- CuCd2InS4 (Pmn21): ML-r²SCAN+rVV10 (remark: without LO-TO splitting) ω_max(Γ) 324 1/cm
- AgCu3NaF8 (C2/m, No. 12): ML-r²SCAN+U (remark: without LO-TO splitting) ω_max(Γ) 509 1/cm
- In2AgPSe2 (I-4m2, No. 119): ML-r²SCAN+rVV10 (remark: without LO-TO splitting) ω_max(Γ) 314 1/cm
- CdCa3O4 (Pm-3m, No. 221): ML-r²SCAN (remark: without LO-TO splitting) ω_max(Γ) 409 1/cm
- SnCuVAs6 (C2/m, No. 12): ML-r²SCAN (remark: without LO-TO splitting) ω_max(Γ) 290 1/cm
- HfPd6Au5 (Cmmm): ML-r²SCAN (remark: without LO-TO splitting) ω_max(Γ) 206 1/cm
- Mg4Yb28Ge16TeO7 (Pmm2, No. 25): ML-r²SCAN (remark: without LO-TO splitting) ω_max(Γ) 405 1/cm
- ordered ThSe0.5S1.5 (C2/m, No. 12): ML-r²SCAN+rVV10 (remark: without LO-TO splitting) ω_max(Γ) 296 1/cm
- AlNa2N (P6_3/mmc, No. 194): ML-r²SCAN (remark: without LO-TO splitting) ω_max(Γ) 784 1/cm
- Fe2Zn4TiSb2O14 (C2/m, No. 12): ML-r²SCAN (remark: without LO-TO splitting) ω_max(Γ) 753 1/cm
- SnSr2O2S2 (C2/m, No. 12): ML-r²SCAN (remark: without LO-TO splitting) ω_max(Γ) 603 1/cm
- Cu4GaSc2Ca2CsS10 (I-42m, No. 121): ML-r²SCAN (remark: without LO-TO splitting) ω_max(Γ) 407 1/cm
- Sb2OSeS (P-1, No. 2): ML-HSE06+D3 (remark: without LO-TO splitting) ω_max(Γ) 633 1/cm
- BaGe2Se3 (P3m1, No. 156): ML-r²SCAN+rVV10 (remark: without LO-TO splitting) ω_max(Γ) 215 1/cm
- GaIn3Fe3MnO12 (P6_3/mmc, No. 194): ML-r²SCAN+U (remark: without LO-TO splitting) ω_max(Γ) 731 1/cm
- Al15BC8S8 (C2, No. 5): ML-HSE (remark: without LO-TO splitting) ω_max(Γ) 861 1/cm